To the reader: each result here is what a machine-learned model estimates the named functional would give, not a calculation or measurement. Some random noise has been added.

At the surrogate r2SCAN level, the segregation energy (final minus initial energy as the dopant leaves the semiconductor interior for the best interface site) for H at an interstitial site at the interface of ScCu2Ga on Ge(001) (remark: an idealized interface) is about -1.1 eV.
Surrogate r2SCAN | a substitutional Be atom at the interface of Nb on Ge(111) (remark: an idealized interface) | interfacial segregation energy | -0.95 eV
The surrogate HSE06 prediction for the pairwise binding energy of the 1NN complex of Cl substituting for O with Mn at a site normally held by Ce in fluorite CeO2 (remark: all defects neutral) is about 2.7 eV.
If you need the pair binding energy (neutral charge states, negative if unbound) for 3C-SiC with substitutional Pt on the Si site sitting right next to substitutional P on the Si site, surrogate HSE06 gives 2.1 eV.
With the surrogate HSE06 functional, the binding energy (drop in energy from two distant neutral defects to one neutral pair) for the nearest-neighbour configuration of Au at a site normally held by Ti and Te substituting for O in anatase TiO2 works out to 1.9 eV.
The interstitial trapping energy (energy before capture minus energy after, neutral charge states throughout) obtained with surrogate HSE06 for interstitial W bound to a cluster of one N substituted next to a vacancy in germanium is 4.52 eV.
Within the surrogate HSE06 approximation, the defect-defect binding energy for one S atom in place of a host O atom in the first coordination shell of the W_i defect in polar orthorhombic HfO2 (remark: all defects neutral) takes the value about 0.51 eV.
The surrogate r2SCAN data give the separation energy per unit area (after relaxation, impurity kept on the side that minimizes the energy) for Mo(110)/rock salt-type TiN(110) with 4.6 atoms of O per square nanometre between film and substrate (remark: not checked against measurements) as 2.0 J/m2.
The entry for the Nb_Ga substitutional defect paired with an interstitial Na atom at nearest-neighbour distance in GaAs (F-43m) records the surrogate HSE06 neutral-pair binding energy (positive when the pair is more stable than its separate neutral parts) as 0.58 eV.
Note that the surrogate r2SCAN+rVV10 relaxed work of separation (cost per unit area of detaching the film, with the impurity on the more favourable face) for the Rh(111)/α-cristobalite-type SiO2(111) stack with C at an areal density of 5.7 nm^-2 between the layers (remark: this method failed a lab check: a work of adhesion's change between two substrates) is 0.6 J/m².
For the pair binding strength (energy by which the neutral pair lies below its separate neutral constituents) for rhombohedral LaAlO3 containing an interstitial Cu atom and a single Sb atom replacing O as nearest neighbours, the surrogate HSE06 value is 3.6 eV.
For one Re atom in place of a host Mg atom paired with an empty O lattice site at nearest-neighbour distance in rock-salt MgO, we find the surrogate HSE06 pair binding strength (energy by which the neutral pair lies below its separate neutral constituents) to be about 1.76 eV.
For the defect in Ge (Fd-3m) made by adding one Pd atom in an interstitial position to a single Mg2V defect (remark: all defects neutral), the stepwise interstitial binding energy expected from surrogate HSE06 is 1.52 eV.
We report the surrogate HSE06 pair dissociation energy (energy needed to split the neutral pair into isolated neutral defects) for a complex of substitutional Co on the Si site and Cr at an interstitial site at nearest-neighbour separation in 4H-SiC as about 3.89 eV.
Here the bulk-to-interface segregation energy for Te on the Si sublattice at the boundary between Si(111) and a film of TiAl2 (remark: an idealized interface) is given by surrogate r2SCAN as -1.24 eV.
The surrogate HSE06 prediction for the pair stabilization energy (energy saved by combining two neutral defects into a neutral complex) of a single Nb adatom with Cl occupying one S site as its nearest neighbour in monolayer MoS2 is about 2.3 eV.
With exchange and correlation described by surrogate HSE06, the association energy (energy released on pairing, with all species neutral) for Te on the N sublattice in the first coordination shell of S substituting for N in GaN is 0.34 eV.
With exchange and correlation described by surrogate HSE06, the neutral-pair binding energy (positive when the pair is more stable than its separate neutral parts) for the Pt-on-Si substitution directly beside substitutional Pd in silicon is 0.6 eV.
